Formula & Symmetry & Case & Theory & Remark & Result \\
\hline
CdBeTe$_2$ & P$\bar{4}$m2 & - & ML-r2SCAN+rVV10 & - & m$_e$* 0.3 mₑ \\
SrMgNi(AsO$_4$)$_2$ & P$\bar{1}$ & - & ML-r2SCAN+U & without LO-TO splitting & highest optical phonon frequency at Γ 893 cm⁻¹ \\
Ti$_{15}$WO$_9$N$_{16}$ & P1 & - & ML-r²SCAN & - & estimated E$_{gap}$ 1.3 eV \\
amorphous Sb18Ge19Se63 & - & - & ML-r²SCAN & a learned potential made the glass & static k value 14 \\
La$_2$Lu$_4$In$_3$As$_9$ & Cc & - & ML-r²SCAN & without LO-TO splitting & highest optical phonon frequency at Γ 217 cm⁻¹ \\
Ti$_3$ZnN$_4$ & R$\bar{3}$m & (01$\bar{1}$5) slab & ML-r²SCAN & - & surface energy per unit area 1.5 J/m² \\
Fm$\bar{3}$m Al(100)/I$\bar{4}$ Cu$_2$ZnSnSe$_4$(001), fit 4 & - & - & ML-r2SCAN+rVV10 with HSE06 band edges & this method failed a lab check & Φ$_{Bn}$ 0.0 eV \\
Rb$_3$Nb$_3$Ga$_4$P$_6$O$_{29}$ & P4$_2$/mmc & - & ML-r²SCAN & - & shear modulus of elasticity 55 GPa \\
SrYb2NiO5 & Immm & - & ML-HSE & - & optical permittivity ε$_{opt}$ 4.0 \\
α-elemental chromium & - & Mn in dilute solid solution & ML-r²SCAN & - & enthalpy of solution from the pure element 0.3 eV \\
crystalline AgPb on a-ZrO$_2$, interfacial oxygen 7 nm⁻² & - & - & ML-r²SCAN & a learned potential made the glass & unrelaxed W$_{sep}$ 2.7 J/m² \\
WGe$_2$ contact to BeTe(001) & - & - & ML-r²SCAN & - & interfacial energy per unit area (γ$_{int}$) 1.5 J/m² \\
junction between KTaO$_3$ and PbZrO$_3$, pseudomorphic on Sr$_{0.5}$Ca$_{0.5}$HfO$_3$(001) & - & - & an ML model of a dielectric-dependent hybrid + SOC & this method failed a lab check & band offset CBM(PbZrO$_3$) − CBM(KTaO$_3$) 0.5 eV \\
Mg$_2$SiGeAs$_4$O$_{16}$ & C2/m & - & ML-r²SCAN & - & static relative permittivity 10 \\
ZrGe$_2$ contact to N-terminated diamond(001) & - & - & ML-r²SCAN & - & interfacial energy per unit area (γ$_{int}$) 1.8 J/m² \\
glassy Si$_{0.96}$Mg$_{0.04}$O$_{1.55}$N$_{0.27}$ & - & - & ML-r²SCAN & a learned potential made the glass & estimated band gap including tail states 4.0 eV \\
glassy Se$_{49}$As$_{40}$Ga$_{11}$ & - & - & ML-r2SCAN+D3 & a learned potential made the glass & estimated bandgap without tail states 1.6 eV \\
calcium difluoride (CaF$_2$) & Fm$\bar{3}$m & - & ML-r²SCAN & - & direction-averaged coefficient of linear thermal expansion (CLTE) at 300 K 18 ppm/K \\
TaFeTeS$_3$ & I4/mcm & - & ML-r2SCAN, quasi-harmonic to first order & - & mean linear thermal expansion coefficient at 300 K from r2SCAN 13 ppm/K \\
bilayer TaTcSe4 & - & - & ML-r2SCAN+rVV10 & this method failed a lab check & energy per unit area required to separate the layers 0.35 J/m² \\
ScNiSi contact to AlN(0001) & - & - & ML-r²SCAN & - & interfacial energy per unit area (γ$_{int}$) 1.8 J/m² \\
glassy Se$_{80}$Sb$_{17}$Al$_3$ & - & - & an ML model of a learned potential & - & mass density 4.6 g/cm^3 \\
glassy Ta$_{0.4}$C$_{0.6}$ (2.469 g/cc) & - & - & ML-r²SCAN & a learned potential made the glass & static k value 16 \\
Zr$_3$Ga$_2$ contact to 4H-SiC(000$\bar{1}$) & - & - & ML-r2SCAN with HSE06 band edges & this method failed a lab check & Φ$_{Bn}$ 1.4 eV \\
NaHf$_2$(PO$_4$)$_3$ & R$\bar{3}$c & - & ML-r²SCAN & - & direction-averaged coefficient of linear thermal expansion (CLTE) at 300 K 2 ppm/K \\
La$_2$IrGe$_2$ & Amm2 & - & ML-r²SCAN & - & compression modulus 84 GPa \\
Cmcm LaRh(010) grown on F$\bar{4}$3m ZnS(110) & - & - & ML-r2SCAN+rVV10 & this method failed a lab check & work per unit area to separate the interface into two free surfaces 1.4 J/m² \\
I41/amd Mo2N(001) on Cmcm AgCuS(010) & - & - & ML-r2SCAN+rVV10 with HSE06 band edges & this method failed a lab check & Φ$_{Bn}$ 0.5 eV \\
CuRhO2 & P63/mmc & - & ML-r²SCAN & - & static relative permittivity 11 \\
glassy Te$_{66}$Ga$_{15}$S$_{11}$Mg$_8$ & - & - & ML-r2SCAN+D3 & a learned potential made the glass & formation energy per atom -0.2 eV atom⁻¹ \\
Y$_2$Ge$_{24}$O$_{51}$ & Pmm2 & - & ML-r²SCAN & - & effective mass of holes 4 mₑ \\
NaLaScVTe6 & P21 & - & ML-HSE & - & formation energy from the elements -1.1 eV atom⁻¹ \\